Estimates, from a fitted model

Table. ML-estimated elastic modulus [GPa].
HgSn₃: 38.6
Na₀.₁₃Zn₀.₈₇O: 98
AlFe3N: 327
Ga2(FeSi)3: 239
Ti0.28Ta0.69V0.03C0.4Sb0.6: 189
Hf₀.₄₅Ta₀.₅₅C₀.₉₄: 505
CaF₂O₂: 49.6
ZrSi₀.₉₆₄: 246